Provenance: each value below was estimated by a machine-learned model emulating the named method, and none was calculated or measured. Some random noise has been added.

For Cu(111) deposited over 12.8 hydrogen atoms per square nanometre on scheelite-structured HfGeO₄(001) (remark: this method failed a lab check: a work of adhesion's change between two substrates), the film-substrate work of separation (including relaxation, with the impurity remaining on the surface where it is more stable) at the ML-predicted r2SCAN+rVV10 level of theory is 0.4 J/m^2.
We consider the Nb(110)/TiAl-ended antiperovskite-structured Ti₃AlC(111) interface after the addition of 8.9 carbon atoms per square nanometre (remark: this method has passed no lab check, and failed one on pairs that react), for which the ML-predicted r2SCAN+rVV10 work of separation (relaxed separated slabs minus the joined interface, per unit area, with the impurity on its preferred side) is 5.2 J/m^2.
ML-predicted r²SCAN | the Ru(0001)/fluorite-structured CaF₂(111) interface after the addition of 1.3e15 aluminum atoms per square centimetre (remark: not checked against measurements) | interfacial work of separation (both surfaces relaxed, impurity retained by the one that binds it more strongly) | 0.30 J/m^2
ML-predicted r2SCAN+rVV10 predicts the interfacial work of separation for Zr(0001) on Hf-ended aluminium diboride-structured HfB₂(0001) with 1.3e15 oxygen atoms per square centimetre trapped beneath the film (remark: this method has passed no lab check, and failed one on pairs that react) to be 2.8 J/m^2.
ML-predicted r2SCAN+rVV10 | an interface holding 2.9 oxygen atoms per square nanometre between Au(001) and aluminium diboride-structured ScB₂(101̄1) (remark: this method has passed no lab check, and failed one on pairs that react) | relaxed film-substrate work of separation | about 1.6 J/m^2
The ML-predicted r²SCAN work of adhesion (energy per area to part the interface into relaxed surfaces, leaving the impurity where the energy is lower) for the Os(0001)-on-B-ended aluminium diboride-structured NbB₂(0001) interface carrying phosphorus impurities at 1.0e15 cm⁻² (remark: not checked against measurements) is 1.2 J/m^2.
For a system consisting of Al(001) on Ti-ended aluminium diboride-structured TiB₂(0001) with a sheet density of 9.5e14 aluminum atoms per cm² where the two meet (remark: not checked against measurements), the ML-predicted r²SCAN relaxed work of separation is 2.0 J/m^2.
Applied to Sr(001) on rock salt-structured TiC(001) with 7.1e14 atoms/cm² of nitrogen trapped beneath the film (remark: this method has passed no lab check, and failed one on pairs that react), ML-predicted r2SCAN+rVV10 gives the relaxed adhesion energy (work per area to split the interface, minimized over which surface keeps the impurity) as 1.42 J/m^2.
Within ML-predicted r2SCAN+rVV10, the relaxed adhesion energy (work per area to split the interface, minimized over which surface keeps the impurity) for the Ni(001)/Pd-ended delafossite-structured PdCoO₂(0001) stack with 2.1e14 oxygen atoms per square centimetre between the layers (remark: this method has passed no lab check, and failed one on pairs that react) comes to 4.3 J/m^2.
